# Estimates from a network trained on simulations for materials that may not exist (not first-principles results)

ML-r2SCAN+U+rVV10 gives Mn(CO3)(MoO4) (P21/m) a T_MFA of 46 K.